Neural-network predictions for possibly hypothetical materials (not first-principles results).

| crystal | space group | system | method | remark | result |
|---|---|---|---|---|---|
| ordered AlSb0.75As0.25 | P-43m | chromium substitutional on aluminum (Cr_Al) | an ML model of the study of a defect (r2SCAN+rVV10, against HSE06's band edges) | further charges may be stable | ΔHf of the defect at EF = E_VBM + Eg/2 in its most favorable growth limit 1.6 eV |
| Ni3In2Sn | P6/mmm | - | ML-DFT (r2SCAN) | - | Drude plasma energy ħΩ_p 5.1 eV |
| Sc6SnAs2S3 | C2/m | - | ML-DFT (r2SCAN) | - | Drude plasma energy ħΩ_p 3.6 eV |
| amorphous Ge38Ga15Se34Te13 | - | - | ML-r2SCAN+D3 | a learned potential made the glass | ΔE_form -0.2 eV/atom |
| a-Nb40Mg19Si41 | - | - | ML-r2SCAN+rVV10 | a learned potential made the glass | Young's modulus E 144 GPa |
| Sr3GaRu2O9 | P6_3/mmc | - | ML-DFT (r2SCAN) | - | effective hole mass 5 m0 |
| ZnCu2P6Pd3 | Pm | - | ML-DFT (r2SCAN) | - | Drude plasma energy ħΩ_p 3.3 eV |
| MgNiSnO4 | P4_122 | (110) surface plane | ML-DFT (r2SCAN) | - | valence band maximum below the vacuum level 5.1 eV |
| GaAt | P-3m1 | - | ML-r2SCAN+rVV10 | - | electron effective mass 0.21 m0 |
| FeSb21P7Se44 | P-1 | - | ML-r2SCAN and r2SCAN+rVV10 | - | ion-clamped dielectric constant 12 |
| monolayer HfSe2 on Cd(10-10) | - | - | ML-r2SCAN+rVV10 with HSE06 band edges | this method failed a lab check | Ec − EF at the interface 0.2 eV |
| Rb2PbCdCl6 | Fm-3m | - | ML-r2SCAN+rVV10 | - | electron effective mass 0.4 m0 |
| SrCa3N2Br2 | Pm | (12-1) surface plane, from the bulk band edges | ML-hybrid DFT (HSE06) | - | valence band maximum below the vacuum level 4.1 eV |
| V(110) on CaWO4(001) (scheelite structure) | - | - | ML-r2SCAN+rVV10 with HSE06 band edges | - | Ec − EF at the interface 1.1 eV |
| LaLu8Y7O16(O2)8 | Cm | oxygen vacancy (V_O) | ML-hybrid DFT (HSE06) | further charges may be stable | (0/+1) donor level above the valence band 1.3 eV |
| Ni12PdSn3 | Pmmm | - | ML-DFT (r2SCAN) | - | estimated bandgap 0.0 eV |
| a-Al23Sb22Te14S41 | - | - | ML-DFT (r2SCAN) | a learned potential made the glass | static relative permittivity 18 |
| AcMnO3 | Pnma | (010) surface plane | ML-RPBE | - | adsorption energy of atomic chlorine at the GGA-RPBE level -1.3 eV |
| film of Fm-3m LaTe(100) on C2/m Al2O3(100) | - | - | ML-r2SCAN+rVV10 with HSE06 band edges | this method failed a lab check | Ec − EF at the interface 1.2 eV |
| Ca2NiRhO6 | P-1 | - | ML-r2SCAN+U | without LO-TO splitting | ω_max(Γ) 688 cm⁻¹ |
| Y4Sc6Ga8Ir3Rh3 | Amm2 | - | ML-DFT (r2SCAN) | - | E_form -0.9 eV/atom |
| TiSc2Pt | P4_2/mmc | - | ML-r2SCAN, from the Fermi surface | - | direction-averaged plasma frequency 2.4 eV |
| VFe15P64 | C2 | - | ML-DFT (r2SCAN) | - | electronic dielectric permittivity εel (r2SCAN meta-GGA) 18 |
| Nb5Pb2S2 | I4/mmm | - | ML-r2SCAN+rVV10 | - | estimated bandgap 0.0 eV |
| amorphous Hf81Al19 oxynitride with 14% N | - | - | ML-DFT (r2SCAN) | a learned potential made the glass | static relative permittivity 19 |
| amorphous Hf44Al39W17 oxide | - | - | ML-r2SCAN with HSE06's shift | a learned potential made the glass; this method failed a lab check | estimated Tauc band gap 4.2 eV |
| SrCu2(FeO3)2 | I-42m | - | ML-r2SCAN and HSE06 | - | static relative permittivity 12 |
| a-Si64N36 (at.%, 2.063 g/cc) | - | - | ML-r2SCAN+rVV10 | a learned potential made the glass | per-atom formation energy -0.4 eV/atom |
| Cs3AmF8 | I4/mmm | neutral americium vacancy (V_Am), Am-rich | ML-DFT (r2SCAN) | - | energy of formation 15.0 eV |
| Sr2GeSe4 | Ama2 | gallium substitutional on germanium (Ga_Ge) | ML-r2SCAN+rVV10 with HSE06 band edges | further charges may be stable | (-1/0) acceptor level above the valence band 0.6 eV |
| Sr2Be2Al2O7 | R-3m | (10-11) surface plane | an ML model of the study of adsorption in HSE06+D4 (starting from r2SCAN's structures) | - | energy change on hydrogen adsorption using the HSE06 hybrid functional with Grimme's D4 dispersion 0.6 eV |
| Nb5Tc3O23 | R3 | - | ML-DFT (r2SCAN) | - | effective hole mass 10 m0 |